Machine-learning estimates for materials that may not exist:

YPt3 on c-BN(001) / ML-r²SCAN with HSE06 band edges (remark: this method failed a lab check) / electron barrier: 3.89 eV
MgScAlSe4 (P4122) / ML-DFT-HSE06 / estimated band gap: 1.71 eV
amorphous Al42Si38P11B9 oxide / ML-DFT-r2SCAN (remark: a learned potential made the glass) / static dielectric constant: 4.94
ordered Hf0.5Ti0.5NiCuAl (#115) / ML-DFT-r2SCAN (remark: without LO-TO splitting) / highest zone-center phonon frequency: 318 cm-1